Learned estimates of DFT results for materials that may not exist (not first-principles results)

Cu7Ir (space group Fm-3m) by ML-DFT (r2SCAN) -> spin-orbit-corrected formation energy per atom 0.04 eV per atom
GaTaAg (space group P4/nmm) by ML-DFT (r2SCAN) -> spin-orbit-corrected formation energy per atom -0.08 eV per atom
Na₃Mg₂Pa₃Cd₆Te₁₄Se₃ (space group P2₁/m) by ML-DFT (r2SCAN) -> spin-orbit-corrected formation energy per atom -0.91 eV per atom
RhLaSn (space group I4/mmm) by ML-DFT (r2SCAN) -> spin-orbit-corrected formation energy per atom -0.86 eV per atom
Ca3BN3 (space group P4/mmm) by ML-DFT (r2SCAN) -> spin-orbit-corrected formation energy per atom -1.31 eV per atom
Rb₃Al₃US₈ (space group R3̄) by ML-r²SCAN+rVV10 -> spin-orbit-corrected formation energy per atom -1.56 eV per atom
Pd₃Mg₆Au₂ (space group R3̄c) by ML-DFT (r2SCAN) -> spin-orbit-corrected formation energy per atom -0.58 eV per atom
Sr₂Au₂BiSb (space group Fmm2) by ML-r²SCAN+rVV10 -> spin-orbit-corrected formation energy per atom -0.88 eV per atom